Estimates, from a fitted model

For each compound: ML-estimated thermal conductivity [W/(m K)]; ML-estimated microhardness [gigapascals]; ML-estimated melting temperature T_m [kelvins]
In0.2PPt5Pb0.8 = 12.4 2.98 1400
Ca0.6Cd0.4F2 = 2.95 1.91 1400
zinc monoiodide = 2.59 0.382 720
CrAg17N4Cl2O3 (space group P21/c) = 0.71 1.48 1000
Na0.1782K0.1518V2O5 = 2.26 5.3 1100
chromium(VI) fluoride = 1.57 1.37 260
CrGeS3 = 3.58 3.38 1200
Mg0.63Zn0.37O = 6.8 8.2 2200
LaSe0.17S1.83 = 1.26 3.10 1700
Mn0.9Fe0.1PS3 (space group C2/m, monoclinic) = 4.71 2.15 1100
Zr6As8Se9S6 = 1.82 1.76 1200
CaLiZn2Ge2As5 = 1.57 4.82 1100
AgCl3Rb2 = 0.58 0.293 730
SrTiSeS2 = 0.68 2.06 1400
cupric selenate = 3.10 3.71 850
LaZn6Ge3As9 = 2.24 5.1 1200